Surrogate-model predictions

At the estimated r2SCAN+rVV10 level, cubic AcH$_{2}$(110)/cubic GaSb(100) (remark: this method failed a lab check: work of separation) shows a work of separation (WoS) of 1.48 J/m^2.
According to estimated r2SCAN+rVV10, Pm-3m NiAl(110) on P63/mmc MnTe(0001) (remark: this method failed a lab check: work of separation) has a work of separation (WoS) of 0.98 J/m^2.
According to estimated r2SCAN+rVV10, Pm-3m CoGa(110) on Pbam Bi2Al4O9(100) (remark: this method failed a lab check: work of separation) has a work of separation (WoS) of 0.45 J/m^2.
According to estimated r2SCAN+rVV10, cubic Ag(110)/cubic LiI(100) (remark: this method failed a lab check: work of separation) has a work of separation (WoS) of 0.51 J/m^2.